Estimates for ideal, clean interfaces

Q: What does ML-r²SCAN+rVV10 give for a cubic HoTe(100)/hexagonal PdTe(10$\bar{1}$0) stack?
A: The work of separation is 1.09 J/m².

Q: What does ML-r²SCAN+rVV10 give for a Ca(001) coating on Ta$_2$C(01$\bar{1}$2) (remark: this method has passed no lab check, and failed one on pairs that react)?
A: The work of separation is 2.14 J/m².

Task: estimate the ML-r²SCAN+rVV10 result for an orthorhombic ScSi(010)/hexagonal ZnS(10$\bar{1}$0) stack (remark: this method failed a lab check: work of separation).
Answer: work of separation 1.5 J/m²

Q: What does ML-r²SCAN+rVV10 give for a face-centered cubic Pb(110)/monoclinic TaSb$_2$(20$\bar{1}$) stack?
A: The work of separation is 1.15 J/m².

Task: estimate the ML-r²SCAN+rVV10 result for a rhombohedral NiTiO$_3$(0001)/tetragonal TeO$_2$(101) stack.
Answer: work of separation 1.34 J/m²

Task: estimate the ML-r²SCAN+rVV10 result for I4/mcm Ta2Ni(110) on Fm-3m Ag(111).
Answer: work of separation 3.38 J/m²

Task: estimate the ML-r²SCAN+rVV10 result for an orthorhombic TlAgTe(101)/orthorhombic KCuO$_2$(010) stack.
Answer: work of separation 0.34 J/m²

Q: What does ML-r²SCAN+rVV10 give for a 1:2 ordered perovskite Ba$_3$MgNb$_2$O$_9$(0001)/hexagonal perovskite Ba$_5$Ta$_4$O$_{15}$(0001) stack?
A: The work of separation is 1.76 J/m².

Task: estimate the ML-r²SCAN+rVV10 result for a monoclinic TaSe$_3$(10$\bar{1}$)/cubic GaN(111)B stack (remark: this method failed a lab check: work of separation).
Answer: work of separation 0.5 J/m²

Q: What does ML-r²SCAN+rVV10 give for a cubic TiN(100)/NaCl-type InTe(100) stack?
A: The work of separation is 1 J/m².

Task: estimate the ML-r²SCAN+rVV10 result for a cubic Si(110)/trigonal Se(10$\bar{1}$0) stack.
Answer: work of separation 1.39 J/m²

Task: estimate the ML-r²SCAN+rVV10 result for a Pt(001) coating on ThO$_2$(111) (remark: this method failed a lab check: a work of adhesion's change between two substrates).
Answer: work of separation 1.49 J/m²